Machine-learning estimates, not calculations

{"compound": "Nb₃B₂(100)/ZrPtGe(001) interface", "method": "estimated r²SCAN+rVV10", "work per unit area to separate the interface into two free surfaces [J/m2]": 3.9}
{"compound": "CoSn(202̄1)/VNi₃(101) interface", "method": "estimated r²SCAN+rVV10", "work per unit area to separate the interface into two free surfaces [J/m2]": 3.9}
{"compound": "Mo₂C(111)/MgAg(110) interface", "method": "estimated r²SCAN+rVV10", "work per unit area to separate the interface into two free surfaces [J/m2]": 2.6}
{"compound": "Pb(100)/NiSi₂(110) interface", "method": "estimated r²SCAN+rVV10", "work per unit area to separate the interface into two free surfaces [J/m2]": 1.1}
{"compound": "R-3 Ba2BiSbO6(01-12) on Fm-3m KCl(100)", "method": "estimated r²SCAN+rVV10", "work per unit area to separate the interface into two free surfaces [J/m2]": 0.4}
{"compound": "KH(110)/Sr₃Sn₂O₇(100) interface", "method": "estimated r²SCAN+rVV10", "work per unit area to separate the interface into two free surfaces [J/m2]": 0.7}
{"compound": "Fd-3m ScNi2(100) on Pm-3m CuAu3(111)", "method": "estimated r²SCAN+rVV10", "work per unit area to separate the interface into two free surfaces [J/m2]": 3.4}
{"compound": "Fm-3m K2PdCl6(110) on Fm-3m RbCl(100)", "method": "estimated r²SCAN+rVV10", "work per unit area to separate the interface into two free surfaces [J/m2]": 0.2}
{"compound": "Pt(111)–N-terminated MoN(112̄0) interface", "method": "estimated r²SCAN+rVV10", "remark": "this method has passed no lab check, and failed one on pairs that react", "reversible work per unit area to separate the interface into two free surfaces [J/m2]": 1.9}
{"compound": "In(101)/SrHg(111) interface", "method": "estimated r²SCAN+rVV10", "work per unit area to separate the interface into two free surfaces [J/m2]": 1.3}
{"compound": "ScTe(101̄3)/NiAl(111) interface", "method": "estimated r²SCAN+rVV10", "work per unit area to separate the interface into two free surfaces [J/m2]": 2.7}
{"compound": "YPt₃(100)/CdGeAs₂(100) interface", "method": "estimated r²SCAN+rVV10", "remark": "this method failed a lab check: work of separation", "work per unit area to separate the interface into two free surfaces [J/m2]": 2.8}